# Properties predicted by machine learning for materials that may not exist

Calculations on a neutral Ca-site vacancy (VCa) in Au3NiCa3Mn [R-3m] (μ_Ca at the Ca-rich limit) with ML-DFT (r2SCAN) yield an E_f of 2.05 eV.

With ML-DFT (r2SCAN), we obtain for a neutral O-site vacancy (VO) in TaZrRa2O6 [Fm-3m] (μ_O at the O-rich limit) an E_f of 7.13 eV.